Predictions of a model fitted to DFT for real and hypothetical materials (not calculations)

With ML-r²SCAN, we obtain for Cu5Ge (space group C2) a free-carrier plasma frequency of 6.69 eV. Calculations on K3Nb3O6(BO3)2 (space group P31m) with ML-r²SCAN yield a static dielectric constant ε0 of 26.5. Calculations on WMn3O6 (space group R-3) with ML-r2SCAN+U (remark: without LO-TO splitting) yield a highest-frequency Γ mode without LO–TO splitting of 795 cm^-1. With ML-r²SCAN, we obtain for largely disordered PtY on amorphous Al2O3 with 4.5 O/nm² between them (remark: a learned potential made the glass) an unrelaxed work of separation of 3.28 J m⁻². Calculations on Y2Ca2O2Se3 (space group C2/m) with ML-HSE yield an ε_inf of 4.95. Calculations on Nb2ScMgLa6N9 (space group P1) with ML-r²SCAN yield an average linear thermal expansivity at T = 300 K of 8.3 ×10⁻⁶ K⁻¹. Calculations on a Ta5Si3(110)/MgO(100) Schottky contact with ML-r2SCAN+rVV10 with HSE06 band edges (remark: this method failed a lab check) yield a φBn of 2.35 eV. Calculations on AlMnCsF6 (space group Imma) with ML-r2SCAN+U yield a hole effective mass of 21.2 m_0. With ML-r2SCAN with HSE06's shift, we obtain for amorphous Al52Mn34P14 oxide (remark: a learned potential made the glass; this method failed a lab check) an estimated optical band gap (Tauc) of 3.93 eV. With ML-HSE, we obtain for the (113) surface of Pb2BaCrO6 (space group P-1) (from the bulk band edges) an IP of 6.31 eV. Calculations on Pu2URb2S6 (space group C2/m) with ML-r2SCAN+rVV10 yield an E_f of -1.91 eV per atom. With ML-HSE, we obtain for LaGe3S6 (space group P-1) an estimated band gap Eg of 2.08 eV.